Machine-learning estimates, not calculations

* HfO2 in P21/c, +3 state of interstitially diffusing Y, monoclinic: ML-estimated r2SCAN migration enthalpy 2.45 eV
* monoclinic Ga2O3, Mo substituting for Ga paired with Sn substituting for Ga: surrogate HSE06 equilibrium binding energy at the conduction band's bottom -0.03 eV
* α-Al2O3, S at a site normally held by O and the C_O substitutional defect on neighbouring sites: ML-estimated HSE06 fixed-charge binding energy (q = -1) 0.48 eV
* Hf0.5Zr0.5O2 in hafnia's polar orthorhombic form, with Hf and Zr in alternate (001) planes, Re_Zr-K_i complex: estimated HSE06 (remark: shallow levels aren't counted) +3/+2 charge-state transition energy above the VBM 2.64 eV
* BN in F-43m, one Sr atom in place of a host B atom and a vacancy left by a missing B atom side by side: ML-HSE06 binding energy of the 0 complex 3.61 eV
* wurtzite ZnO, Sn on the Zn sublattice adjacent to one Sr atom in place of a host Zn atom: surrogate HSE06 binding energy (positive if they attract) (Sn_Zn(+2) + Sr_Zn(0) → Sn_Zn–Sr_Zn(+2)) 0.05 eV
* GeO2 in P42/mnm, Fe on the Ge site paired with a Ge vacancy in charge state -4, rutile: ML-estimated r2SCAN diffusion barrier 2.81 eV
* wurtzite AlN, nearest-neighbor pair of interstitial Mn and a C atom occupying a N site: ML-estimated HSE06 binding energy (positive if they attract) (Fermi level at mid-gap) 1.62 eV
* litharge-type SnO, Ge on interstitial sites in charge state +4: estimated r2SCAN long-range migration barrier 1.14 eV
* low quartz (SiO2), S_O-Zn_Si complex: surrogate HSE06 energy gain upon S_O(0) + Zn_Si(-2) → S_O–Zn_Si(-2) 0.81 eV
* wurtzite GaN, Mn replacing a Ga atom beside Mn at a Ga site: ML-estimated HSE06 complex binding energy, Mn_Ga(+1) + Mn_Ga(+1) → Mn_Ga–Mn_Ga(+2) 0.15 eV
* 2H-MoS2 in P63/mmc, complex of N in place of one S atom and a S vacancy: ML-estimated HSE06 (remark: shallow levels aren't counted) transition level below conduction band (0/-1) 0.82 eV
* rutile SnO2, first-neighbour pair formed by the Sb_Sn substitutional defect and the Ba-on-Sn substitution: ML-estimated HSE06 fixed-charge binding energy (q = +2) 0.08 eV
* diamond, Ge_C-Te_C pair: estimated HSE06 (remark: shallow levels aren't counted) thermodynamic +1/0 level above the valence band 3.18 eV
* zinc-blende GaP, C_P–V_P complex [0]: estimated HSE06 migration barrier 2.68 eV
* 2H-WSe2 in P63/mmc, nearest-neighbour configuration of a single Ni interstitial and one P atom in place of a host Se atom: ML-predicted HSE06 (remark: shallow levels aren't counted) transition level for 0/-1 relative to the VBM 1.19 eV